Neural-network predictions for possibly hypothetical materials (not calculations).

Crystal, Symmetry, Case, Functional, Remark, Result
a-Se55Te30Si15, -, -, an ML model of a learned potential, -, specific mass 4.24 g/cm³
NaHgAsO4(02-1), P-1, from the bulk band edges, ML-HSE06, -, ionisation energy 7.66 eV
GePN3, I213, (321) surface, ML-r2SCAN, -, ionisation energy 6.01 eV
P impurity in Pd at T = 600 K, -, -, ML-r2SCAN, -, grain boundary segregation free energy -1.29 eV
Fe2RuZnC, P4/mmm, -, ML-r2SCAN, -, estimated VBM–CBM gap 0.00 eV
C18H7F5, C2/c, -, ML-r2SCAN+rVV10, without LO-TO splitting, top zone-centre optical mode 3001 cm^-1
Zr6TlCu2As4, I-42m, -, ML-r2SCAN+rVV10, -, G 63 GPa
CoF2(110) (P42/mnm)/BN(0001) (P63/mmc), -, -, ML-r2SCAN+rVV10 with HSE06 band edges, -, barrier height for holes going from CoF2 to BN -1.31 eV
a-Se66Ga23As11, -, -, ML-r2SCAN+D3, a learned potential made the glass, estimated electronic band gap ignoring tail states 1.55 eV
cubic Mn3B7O13Br boracite, -, -, ML-r2SCAN+rVV10 and HSE06, -, optical permittivity ε_opt 3.15
ZnGa2O4(110) (Fd-3m)/InGa3N4(010) (Cm) [wurtzite (11-20)], -, -, ML-r2SCAN+rVV10 with HSE06 band edges, -, barrier height for holes going from ZnGa2O4 to InGa3N4 -1.67 eV
Na6CoS4, P63mc, "sodium–sulfur anti-site defect pair, charge: 0", ML-r2SCAN+rVV10, -, site-exchange energy for two neighboring atoms 3.98 eV
CaNbSb2, P4/mmm, -, ML-r2SCAN, -, plasma energy 4.17 eV
LiCa2NpN4, I4/mmm, -, ML-r2SCAN, -, ΔEf -1.17 eV/atom
BaCoAgP(001), P4/nmm, -, ML-PBEsol, -, surface energy per unit area 0.59 J m⁻²
MgAl8Mo3RhW15, P1, -, ML-r2SCAN, -, G 116 GPa
a-CaO-Al2O3-ZrO2 (molar ratio 62.7:18.3:18.9), -, -, ML-r2SCAN with HSE06's shift, a learned potential made the glass; this method failed a lab check, estimated Tauc bandgap Eg 5.35 eV
A15 molybdenum, -, Au at infinite dilution, ML-r2SCAN, -, solution energy relative to the elemental solute 0.65 eV
Ba3Y2WO9, P-3m1, at 300 K, ML-r2SCAN, -, isotopically pure lattice thermal conductivity 2.49 W/(m K)
film of Pt(100) (Fm-3m) on BaTiO3(11-20) (R3m), -, -, ML-r2SCAN+rVV10 with HSE06 band edges, this method failed a lab check, barrier height ΦBn 0.73 eV
PrRhZn, P-62m, -, ML-r2SCAN, -, intrinsic resistivity at 300 K 53 uOhm cm
IrH5(100), C2/c, from the bulk band edges, ML-r2SCAN+rVV10, -, ionisation energy 5.73 eV
Ir(111) on YAlO3(010) (orthorhombic perovskite structure), -, -, ML-r2SCAN+rVV10 with HSE06 band edges, -, barrier height ΦBn 4.37 eV
Sr6ScAl(BO3)6, R-3, -, ML-r2SCAN, -, CBM effective mass 16.4 m_e